Estimates, from a fitted model

For each compound: ML-estimated atomic volume [Å^3]; ML-estimated melting point T_m [K]; ML-estimated shear modulus G [GPa]
BaV2Ag2O7, 14.48 1204 21
TlBr3, 33.8 427 5.7
Rb2MnP2H2O8F2, 13.80 868 19
Zr(CoGe)2, 14.56 1737 80
CoAs12P4S12Br, 26.6 686 10
CsEuO2, 19.74 1812 33
Y2SeO2, 17.14 2341 65
SrCoVP2O9, 12.31 1429 42